ML estimates (not first-principles results).

CaNi2O4 (P2/c) | ML-HSE | optical permittivity ε_opt 5.1
Li3CrF6 (P21/c) | ML-r2SCAN+U and HSE06 | optical permittivity ε_opt 2.2
NiGaInO4 (P4122) | ML-HSE | optical permittivity ε_opt 4.0
BiAlSeO6 (Pbcm) | ML-r²SCAN | optical permittivity ε_opt 4.6
Tl3AsO3 (R3m) | ML-r²SCAN | optical permittivity ε_opt 6.4
Mg2CrP3O11 (Pm-3m) | ML-HSE | optical permittivity ε_opt 2.7
Zn3MnSe4 (P3m1) | ML-HSE | optical permittivity ε_opt 5.9
YGaSb6TeO19 (P-31c) | ML-HSE | optical permittivity ε_opt 4.0
Rb2CdSnTe4 (I-42m) | ML-r²SCAN | electronic contribution to the dielectric constant from r2SCAN 6.5
Ni2HfZrS6 (R3) | ML-r2SCAN and r2SCAN+rVV10 | optical permittivity ε_opt 12
Mg2BeSnS4 (I-42m) | ML-HSE | optical permittivity ε_opt 6.1
GeBPO5 (Pna21) | ML-HSE | optical permittivity ε_opt 2.9